Machine-learning estimates, not calculations

ML-HSE06 predicts that a nearest-neighbor pair of tin at an aluminum site and a Ca_Al substitution in zinc-blende AlAs (remark: shallow levels aren't counted) has a ε(+1/0) above the valence band maximum of 0.05 eV. surrogate HSE06 gives a single Mn interstitial paired with the N interstitial at nearest-neighbour distance in bulk 2H-MoS2 a complex binding energy for total charge +2 of 0.96 eV.